# Neural-network predictions for materials that may not exist

formula; space group; system; functional; remark; result
TiCrFe2; Fm-3m; (100) surface; ML-r²SCAN; -; E_vac − E_F 3.8 eV
rubidium aluminum selenide RbAlSe2; C2/c, #15; (010) slab; ML-r²SCAN; -; E_surf 0.1 J m⁻²
Hg0.6875Zn0.3125S0.0625Te0.9375/cadmium telluride heterojunction grown on CdS0.1875Te0.8125(001); -; -; ML-HSE06 + spin-orbit coupling; this method failed a lab check; CBM of CdTe relative to Hg0.6875Zn0.3125S0.0625Te0.9375 0.8 eV
La6GeTe5; C2/m, #12; -; ML-r2SCAN+rVV10; -; rigidity modulus 30 GPa
1L palladium diselenide in contact with osmium (0001); -; -; ML-r2SCAN+rVV10 with HSE06 band edges; this method failed a lab check; Schottky barrier to the conduction band 1.1 eV
IrGa/zinc telluride (110); -; -; ML-r²SCAN; -; energy per unit interface area 0.9 J m⁻²
intermetallic Zr3Pt; Pm-3n, #223; V_{Pt} migration, path: the easiest; ML-r2SCAN on a learned potential's paths; -; activation energy for migration 2.2 eV
double-layer Bi; -; -; ML-r2SCAN+rVV10; this method failed a lab check; work of separation 0.37 J m⁻²
scandium nickel germanide Sc2NiGe; P21/m, #11; -; ML-r²SCAN; -; predicted band gap 0.0 eV
beryllium (0001)/disilicon dinitride oxide (110); -; -; ML-r2SCAN+rVV10; this method failed a lab check; work of separation 1.6 J m⁻²
In2MgGeAs4; I-42m, #121; -; ML-r2SCAN+rVV10, quasi-harmonic to first order; -; average linear CTE at 300 K (r2SCAN) 5 ×10⁻⁶ K⁻¹
CsMgCl3 (cesium magnesium chloride); P63/mmc, #194; -; ML-r2SCAN and r2SCAN+rVV10; -; ion-clamped dielectric constant 2.7
In0.1875Al0.625Ga0.1875N/Al0.8125In0.1875N heterojunction grown on AlN(10−10); -; -; ML-HSE06 + spin-orbit coupling; this method failed a lab check; VBM of In0.1875Al0.625Ga0.1875N relative to In0.1875Al0.8125N 0.1 eV
TlNi3Se3; R-3; -; ML-PBEsol; -; compression modulus 50 GPa
strontium cobalt fluoride SrCoF4; I4/mcm, #140; (114) slab; ML-r²SCAN; -; E_surf 0.6 J m⁻²
magnesium zinc cadmium antimonide Mg2ZnCdSb4; Pmma, #51; -; ML-DD-RSH-CAM with spin-orbit coupling; -; predicted band gap 0.6 eV
cesium sodium titanium oxide CsNa3TiO4; P-1, #2; -; ML-HSE06; -; ion-clamped dielectric constant 2.7
copper tantalum telluride (100) covered by dirhodium phosphide (100); -; -; ML-r2SCAN+rVV10 with HSE06 band edges; this method failed a lab check; Schottky barrier to the conduction band 0.7 eV
zirconium ditelluride (0001) on top of gold (100); -; -; ML-r2SCAN+rVV10; this method failed a lab check; work of separation 0.9 J m⁻²
a-Ga16.1Zn10.9W9.5O63.5; -; -; ML-r2SCAN+rVV10; a learned potential made the glass; mass density (ρ) 5.6 g/cc
Hf3ZrNb5Mo2W5; P-1; -; ML-r²SCAN; -; compression modulus 194 GPa
iron disilicide (201) covered by platinum (111); -; -; ML-r2SCAN+rVV10 with HSE06 band edges; this method failed a lab check; Schottky barrier to the conduction band 1.2 eV
a-Bi22.8B14La3.2O60; -; -; ML-r2SCAN+rVV10; a learned potential made the glass; Young's modulus E 48 GPa
cesium zirconium chloride (111) on top of Ag5SbS4 (110); -; -; ML-r2SCAN+rVV10; this method failed a lab check; work of separation 0.2 J m⁻²
silver cadmium tin sulfide Ag2CdSnS4; I-42m, #121; F substituting for S (F_{S}); ML-HSE06; further charges may be stable; trap level E_t − E_v (-1/0) 1.2 eV
gadolinium aluminum bismuth oxide Gd11Al20BiO48; F222, #22; -; ML-r²SCAN; -; predicted band gap 4.0 eV
Zn12Mn4Tb2Po3; P-31m, #162; -; ML-r²SCAN; -; Drude plasma energy ħΩ_p 2.4 eV
Bi0.5La0.5InO3/silver niobate heterojunction grown on KTaO3(001); -; -; an ML model of a dielectric-dependent hybrid + spin-orbit coupling; this method failed a lab check; VBM of La0.5Bi0.5InO3 relative to AgNbO3 0.0 eV
palladium (001)/sodium fluoride (110); -; -; ML-r2SCAN+rVV10; this method failed a lab check; work of separation 0.7 J m⁻²
amorphous Al50La30Ti10Si10 oxide; -; -; an ML model of a learned potential; -; mass density (ρ) 4.2 g/cc
manganese palladium germanide MnPd5Ge2; Fmmm, #69; -; ML-r²SCAN; -; predicted band gap 0.0 eV
SnCd2SiAs4; I-4, #82; vanadium substituting for Sn; ML-r2SCAN+rVV10 with HSE06 band edges; further charges may be stable; trap level E_t − E_v (-1/0) 0.4 eV